compound, space group, theory, "optical dielectric constant (real part, 633 nm)"
La3Al15Si3NiOs6, P1, ML-r²SCAN, 7.6
monoclinic CaPdSn₄, "P2₁/m, monoclinic", ML-r²SCAN, -16.1
rhombohedral BaCo₃Y₂, "R3̄m, rhombohedral", ML-r²SCAN, 2.3
Cu2IrPtSn4, Amm2, ML-r²SCAN, -3.7
CuKV2, R-3m, ML-r²SCAN, 2.6
B6Ir4Ru3Pt2, P3m1, ML-r²SCAN, -0.9
orthorhombic AsMnNb, "Pbam, orthorhombic", ML-r²SCAN, 1.7
tetragonal AlNiPd₆, "P4/mmm, tetragonal", ML-r²SCAN, -12.6
Ta2Ru3Sn, P4/mmm, ML-r²SCAN, 15.7
hexagonal Nb₆Si₆Sr, "P6/mmm, hexagonal", ML-r²SCAN, 2.1
orthorhombic C₂Cr₄Ge₂PbSn₄, "Immm, orthorhombic", ML-r²SCAN, 2.3
cubic PdPtScSr, "F4̄3m, cubic", ML-r²SCAN, -7.5